{"formula": "hexagonal AuSn(10-10)/trigonal GaAsO4(01-12) interface", "xc": "ML-r2SCAN+rVV10", "remark": "this method failed a lab check", "ideal work of separation [J m⁻²]": 0.87}
{"formula": "Nb(110) on a TiSi2(010) (C54 structure) substrate", "xc": "ML-r2SCAN+rVV10", "remark": "this method failed a lab check", "ideal work of separation [J m⁻²]": 4.09}